Estimates for ideal, clean interfaces

NiB (010) (Cmcm)/Ti2C (100) (Fd-3m)
functional: ML-predicted r2SCAN+rVV10
work of separation: 4.49 J/m²

Ac (111) (Fm-3m)/Tl2PtCl6 (111) (Fm-3m)
functional: ML-predicted r2SCAN+rVV10
remark: this method failed a lab check: work of separation
work of separation: 2.34 J/m²

Pm-3m NbO(100) on Pm-3m TbMg(100)
functional: ML-predicted r2SCAN+rVV10
work of separation: 2.93 J/m²

CrB (111) (Cmcm)/InP (110) (F-43m)
functional: ML-predicted r2SCAN+rVV10
remark: this method failed a lab check: work of separation
work of separation: 1.84 J/m²